- Pt(111) coating on AlPO$_4$(10$\bar{1}$2): ML-r2SCAN+rVV10 with HSE06 band edges Schottky barrier to the conduction band 3.72 eV
- InP/Zn$_{0.8125}$Cd$_{0.1875}$S$_{0.3125}$Se$_{0.6875}$ heterojunction, (001) orientation, at the in-plane lattice constant of ZnSe: ML-HSE06 + spin-orbit coupling (remark: this method failed a lab check) conduction band offset E$_c$(Zn$_{0.8125}$Cd$_{0.1875}$S$_{0.3125}$Se$_{0.6875}$) − E$_c$(InP) 0.18 eV
- LiYNiSn [F$\bar{4}$3m, #216]: ML-r2SCAN effective mass (holes) 0.35 m_0
- non-crystalline (La$_2$O$_3$)$_{0.323}$(Ta$_2$O$_5$)$_{0.18}$(ZnO)$_{0.271}$(ZrO$_2$)$_{0.226}$: ML-r2SCAN+rVV10 (remark: a learned potential made the glass) E-modulus 95 GPa
- Pb$_5$TeO$_8$ [P2$_1$/c, #14], Pb diffusing interstitially, ion charge: 2, path: the easiest: ML-r2SCAN on a learned potential's paths migration energy 0.38 eV
- amorphous Sn73S19W8 oxide: ML-r2SCAN with HSE06's shift (remark: a learned potential made the glass; this method failed a lab check) predicted E$_{Tauc}$ 3.21 eV
- BAs(110) covered by TiAl(110): ML-r2SCAN+rVV10 (remark: this method failed a lab check) work of separation 2.24 J m-2
- BaAlO(BO$_3$) [P2$_1$/c, #14]: ML-r2SCAN (remark: without LO-TO splitting) highest-frequency Γ mode without LO–TO splitting 1337 cm^-1
- InP/In$_{0.0625}$Al$_{0.5625}$Ga$_{0.375}$As$_{0.4375}$Sb$_{0.5625}$ heterojunction, (110) orientation, at the in-plane lattice constant of MgS$_{0.5}$Se$_{0.5}$: ML-HSE06 + spin-orbit coupling (remark: this method failed a lab check) conduction band offset E$_c$(In$_{0.0625}$Al$_{0.5625}$Ga$_{0.375}$As$_{0.4375}$Sb$_{0.5625}$) − E$_c$(InP) 0.52 eV
- amorphous As34Ta33Al26Ti7 oxide: ML-r2SCAN (remark: a learned potential made the glass) predicted electronic band gap taking tail states into account 3.39 eV
- InTaOBr$_2$Cl$_2$ (102) [C2, #5]: ML-r2SCAN E$_{vac}$ − E$_{VBM}$ 6.58 eV
- MgIr$_2$Ge (331) [Fm$\bar{3}$m, #225]: ML-r2SCAN+rVV10 work function 4.39 eV
- Ca5Si3 on Ge(110): ML-r2SCAN with HSE06 band edges (remark: this method failed a lab check) Schottky barrier to the conduction band 0.63 eV
- Sc$_{23}$WSe$_{24}$S$_{24}$ [P1, #1]: ML-r2SCAN and HSE06 clamped-ion dielectric permittivity ε(∞) 7.77
- amorphous Si52Sr31Ta17 oxynitride with 13% N: an ML model of a learned potential specific mass 4.15 g/cm³
- Al$_3$GaN [Cmcm, #63]: ML-r2SCAN room-temperature resistivity 17.1 μΩ-cm